Machine-learning estimates, not calculations

{"formula": "HfO2", "sg": "Pca21", "case": "P on Hf's site next to a vacancy of Hf", "xc": "estimated HSE06", "binding energy of the neutral pair [eV]": 3.96}
{"formula": "zinc-blende InP", "case": "complex of As at a P site and a V_In vacancy", "xc": "ML-HSE06", "binding energy (positive if they attract) (Fermi level at the conduction band's bottom) [eV]": 0.27}
{"formula": "3C-SiC", "case": "Al replacing a Si atom paired with a Mn atom at an interstitial site", "xc": "ML-HSE06", "fixed-charge binding energy (q = +2) [eV]": 1.74}
{"formula": "diamond-cubic Ge", "sg": "Fd-3m", "case": "nearest-neighbor pair of Zn replacing a Ge atom and In replacing a Ge atom", "xc": "ML-predicted HSE06", "equilibrium binding energy at the conduction band's bottom [eV]": -0.88}
{"formula": "β-Si3N4", "case": "H interstitial next to a Na interstitial", "xc": "ML-estimated HSE06", "binding energy (positive if they attract) (H_i(-1) + Na_i(-1) → H_i–Na_i(-2)) [eV]": 0.03}
{"formula": "diamond cubic Si", "sg": "Fd-3m", "case": "Cu_i defect next to N at a site normally held by Si", "xc": "ML-HSE06", "energy lowering upon pairing, N_Si(-1) + Cu_i(+1) → N_Si–Cu_i(0) [eV]": 1.51}
{"formula": "α-Al2O3", "case": "complex of Ca substituting for Al and a F_i interstitial", "xc": "estimated HSE06", "equilibrium binding energy at the valence band's top [eV]": 0.53}
{"formula": "monoclinic ZrO2", "case": "complex of a Ba atom occupying a Zr site and a K interstitial", "xc": "estimated HSE06", "binding energy for Ba_Zr(-2) + K_i(+1) → Ba_Zr–K_i(-1) [eV]": 0.71}